Crystal	Theory	Shortest distance across [Å]
Ca₂Ta₂O₇(100) deposited on ThOSe(001)	ML-r²SCAN+rVV10	2.27
GdScO₃(001) deposited on TiH₂(101)	ML-r²SCAN+rVV10	1.99
P63mc GaN(11-20) on P63/mmc AgAlO2(10-10)	ML-r²SCAN+rVV10	1.95
TmTl(110) deposited on monoclinic HfZrO₄(001) [ferroelectric hafnia (100)]	ML-r²SCAN+rVV10	2.14
Fm-3m RbH(100) on Imma Zn2SnO4(001) [spinel (100)]	ML-r²SCAN+rVV10	1.69
hexagonal CdSe(11-20) deposited on RbLuS₂(0001)	ML-r²SCAN+rVV10	3.52
C2/c LaNbO4(010) on Pnma BaH2(100)	ML-r²SCAN+rVV10	2.28
FeSe₂(010) deposited on CuSe₂(010)	ML-r²SCAN+rVV10	2.41